Estimates for ideal, clean interfaces

Within ML-predicted r2SCAN+rVV10, cubic calcium(100) on a hexagonal vanadium diboride (10-11) substrate is found to have a work of separation of 2.2 J/m².